Estimates for ideal, clean interfaces

orthorhombic Mg$_{2}$SiO$_{4}$ (100) on a hexagonal BeO (11$\bar{2}$0) substrate was studied in estimated r²SCAN+rVV10, where its ideal work of separation equals 0.93 J/m2.